Estimated by a model fitted to DFT

{"formula": "wurtzite AlN", "sg": "P63mc, #186", "case": "Te_N–Mn_Al center", "xc": "ML-estimated HSE", "E_bind (Mn_Al^{••} + Te_N^{•} ⇌ (Mn_Al–Te_N)^{•••}, positive if bound) [eV]": 0.31}
{"formula": "HfZrO4", "sg": "Pc", "case": "Mn on Zr's site next to P on Hf's site, an ordered alloy", "xc": "ML-estimated HSE", "remark": "shallow levels aren't counted", "transition level ε(2-/-) measured from the VBM [eV]": 4.47}